Machine-learning estimates, not calculations

estimated r²SCAN+rVV10 predicts that hexagonal WC(10-10) grown on L21 Co<sub>2</sub>FeAl(110) has an interfacial work of separation of 4.7 J m-2.